C14H15FO5 (space group P1, no. 1) by ML-r²SCAN+rVV10 => mean atomic volume 8.8 Å^3/atom
MoNi4Cu9Al2 (space group R-3, no. 148) by ML-r²SCAN => mean atomic volume 12 Å^3/atom